Predictions of a model fitted to DFT

Crystal & Space group & Theory & Theoretical maximum power conversion efficiency of a 0.5 μm thick solar cell from direct absorption [%] \\
\hline
Li$_2$HfTe$_3$O$_{12}$ & R-3m & ML-r2SCAN shifted to the HSE06 gap & 0.0 \\
Ba3Mg2NiSb3F3 & R3m & ML-r2SCAN shifted to the HSE06 gap + SOC & 11.1 \\
CeHg$_{2}$Cl$_{8}$ & C2/m, No. 12 & ML-r2SCAN+rVV10 shifted to the HSE06 gap & 5.0 \\
Sr$_4$ScNb$_2$InO$_{12}$ & P1 & ML-r2SCAN shifted to the HSE06 gap & 0.0 \\
Li$_2$BaCaSb$_2$ & Pmc2$_1$ & ML-r2SCAN+rVV10 shifted to the HSE06 gap & 18.9 \\
potassium tetrafluoroberyllate & Pnma & ML-r2SCAN+rVV10 shifted to the HSE06 gap & 0.0 \\
ordered Cs$_{0.4}$Rb$_{0.6}$Br & C2/m & ML-r2SCAN+rVV10 shifted to the HSE06 gap & 0.0 \\
Al2MoBO6 & Pnma & ML-r2SCAN+U shifted to the HSE06 gap & 0.1 \\